Formula, Symmetry, Theory, Formation energy with spin-orbit coupling [eV/atom]
Ag₁₁In₃ZnMg₆La, C2/m, ML-DFT-r2SCAN, -0.20
Y6RhGa5, C2/m, ML-r²SCAN+rVV10, -0.73